Estimates for ideal, clean interfaces

With ML-predicted r²SCAN+rVV10, we obtain for Ag3Sn(001) (Pmmn) on LaBi(100) (Fm-3m) a work of separation of 1.17 J/m².
Calculations on Im-3m Ta(111) on R-3m B6O(0001) with ML-predicted r²SCAN+rVV10 (remark: this method failed a lab check: work of separation) yield a work of separation of 4.06 J/m².
With ML-predicted r²SCAN+rVV10, we obtain for MgMoN2(0001) (P63/mmc) on C(111) (Fd-3m) a work of separation of 2.76 J/m².
With ML-predicted r²SCAN+rVV10, we obtain for F-43m AlP(110) on Fm-3m KH(100) a work of separation of 0.49 J/m².
Calculations on Rb2TeCl6(100) (Fm-3m) on MgTe2O5(001) (Pbcn) with ML-predicted r²SCAN+rVV10 yield a work of separation of 0.33 J/m².
With ML-predicted r²SCAN+rVV10, we obtain for MgPd(110) (Pm-3m) on Pd7Se4(010) (P21212) a work of separation of 2.27 J/m².
Calculations on Fm-3m ZrB12(110) on P-6m2 ZrTe(10-10) with ML-predicted r²SCAN+rVV10 yield a work of separation of 1.26 J/m².
With ML-predicted r²SCAN+rVV10, we obtain for P63/mmc PtSn(10-10) on C2/m Sr2Ru3O10(100) a work of separation of 1.6 J/m².
Calculations on BaCeO3(001) (Pnma) on HfS2(0001) (P-3m1) with ML-predicted r²SCAN+rVV10 yield a work of separation of 0.55 J/m².
With ML-predicted r²SCAN+rVV10, we obtain for NbSb2(10-1) (C2/m) on ScPt3(111) (Pm-3m) a work of separation of 2.25 J/m².
With ML-predicted r²SCAN+rVV10, we obtain for I4/mmm Gd2BiO2(001) on Fm-3m Pt(111) a work of separation of 3.99 J/m².
With ML-predicted r²SCAN+rVV10, we obtain for YMg(110) (Pm-3m) on BaNbO3(100) (Pm-3m) a work of separation of 1.76 J/m².
With ML-predicted r²SCAN+rVV10, we obtain for Au2O3(110) (Fdd2) on LiBr(110) (Fm-3m) a work of separation of 1.29 J/m².
Calculations on Nb(100) (Im-3m) on Co2MnSi(111) (Fm-3m) with ML-predicted r²SCAN+rVV10 yield a work of separation of 4.94 J/m².
With ML-predicted r²SCAN+rVV10, we obtain for Ru(10-10) (P63/mmc) on CaI2(0001) (P-3m1) (remark: this method failed a lab check: work of separation) a work of separation of 0.51 J/m².
Calculations on CrB(111) (Cmcm) on K2Te(110) (Fm-3m) with ML-predicted r²SCAN+rVV10 (remark: this method failed a lab check: work of separation) yield a work of separation of 0.81 J/m².